Calculated results with some random noise added

crystal, case, functional, remark, energy released by the reaction N_O(+1) + S_O(+1) → N_O–S_O(+2) [eV]
α-quartz SiO2, N_O-S_O pair, approximate HSE06, the host may rearrange around N_O–S_O(+2), 1.81